# Approximate values from a learned model for real and hypothetical materials (not first-principles results)

| crystal | space group | system | method | remark | result |
|---|---|---|---|---|---|
| Cs2Mo4O13 | R3 | - | ML-r2SCAN+U | - | mean electron effective mass 8 electron masses |
| LiTbO2 | P21/c | - | ML-r2SCAN meta-GGA | - | electronic permittivity 3.6 |
| InCrMo2O8 | No. 164 | - | ML-r2SCAN+U | - | hole mass 5 m_e |
| Cu(001) on Ti-ended CaTiO3(010) (orthorhombic perovskite structure) | - | - | ML-r2SCAN+rVV10 with HSE06 band edges | - | electron barrier 0.4 eV |
| YMgAlSnO6 | No. 33 | - | ML-r2SCAN meta-GGA | - | mean lattice thermal conductivity with one isotope of each element at 300 K by the Boltzmann equation in r2SCAN 5 W/(m K) |
| β-Ga1.5In0.5O3/β-Al1.25In0.5Ga0.25O3 heterojunction on a (−201) β-Ga2O3 substrate | - | - | an ML model of a dielectric-dependent hybrid + SOC | this method failed a lab check | hole barrier from the first layer into the second 0.2 eV |
| zinc monosulfide | No. 225 | (100) surface plane, from the bulk band edges | ML-HSE06 hybrid DFT | - | ionization potential 5.8 eV |
| melt-quenched amorphous Ge–As–Sb–Se (9 at.% Ge, 29 at.% As, 24 at.% Sb and 38 at.% Se) | - | - | ML-r2SCAN+D3 | a learned potential made the glass | estimated gap without tail states 1.3 eV |